Machine-learning estimates, not calculations

[estimated r²SCAN+rVV10] Im-3m W(110) on I41/amd Mg2NF(001) (remark: this method failed a lab check: work of separation): W_sep = 1.52 J/m2